Machine-learning estimates, not calculations

ML-predicted r²SCAN+rVV10 run on orthorhombic Sc2S3(001) grown on orthorhombic Sr2SnS4(100) finished: work of separation = 0.77 J/m2
ML-predicted r²SCAN+rVV10 run on Sn-ended Ti2SnC(0001)–CuZn(110) interface (remark: this method has passed no lab check, and failed one on pairs that react) finished: work of separation = 1.94 J/m2
ML-predicted r²SCAN+rVV10 run on hexagonal Zn(0001) grown on hexagonal AuSn(10-10) finished: work of separation = 1.12 J/m2
ML-predicted r²SCAN+rVV10 run on cubic Ag(111) grown on trigonal BaZnO2(0001) (remark: this method failed a lab check: work of separation) finished: work of separation = 0.72 J/m2
ML-predicted r²SCAN+rVV10 run on cubic Fe(110) grown on tetragonal IrO2(101) finished: work of separation = 3.97 J/m2
ML-predicted r²SCAN+rVV10 run on tetragonal HfH2(101) grown on hexagonal Sm(0001) finished: work of separation = 2.12 J/m2
ML-predicted r²SCAN+rVV10 run on Pm-3m BaNbO3(100) on Im-3m Ta(111) finished: work of separation = 3.18 J/m2
ML-predicted r²SCAN+rVV10 run on hexagonal ZrB2(0001) grown on hexagonal BN(0001) (remark: this method failed a lab check: work of separation) finished: work of separation = 0.69 J/m2